Machine-learning estimates, not calculations

## theta-Al2O3, Na_Al substitution next to a titanium atom occupying an aluminum site
estimated HSE06 results
remark: shallow levels aren't counted
CBM-referenced depth of ε(-1/-2): 1.68 eV

## diamond cubic Si, Pd on the Si site next to a Ni atom at an interstitial site
ML-HSE06 results
remark: shallow levels aren't counted
depth of the 0/-1 level below the CBM: 0.31 eV

## HfZrO4 in Pc, Si_Hf substitution paired with an extra, interstitial O atom, an ordered alloy
ML-estimated HSE06 results
remark: shallow levels aren't counted
+2/+1 transition level relative to the CBM (downward): 4.51 eV

## monoclinic HfO2, Lu_Hf-V_Hf complex
ML-estimated HSE06 results
remark: shallow levels aren't counted
depth of the -3/-5 level below the CBM: 3.3 eV

## monoclinic ZrO2, Hf_Zr-Fe_i pair
estimated HSE06 results
remark: shallow levels aren't counted
ε(+3/+2) measured down from the conduction band edge: 3.55 eV

## zincite (ZnO), Ga in place of one Zn atom paired with an extra, interstitial Mn atom
surrogate HSE06 results
remark: shallow levels aren't counted
energy of the +1/0 transition below the conduction band bottom: 0.02 eV

## bixbyite In2O3, F_O substitution next to substitutional Se on the O sublattice
ML-predicted HSE06 results
remark: shallow levels aren't counted
+3/+1 level below the conduction band minimum: 1.6 eV

## hexagonal BN, complex formed by a vanadium interstitial defect and a Be interstitial defect
ML-estimated hybrid DFT (HSE06) results
remark: shallow levels aren't counted
(1+/2+) CTL below the CBM: 3.65 eV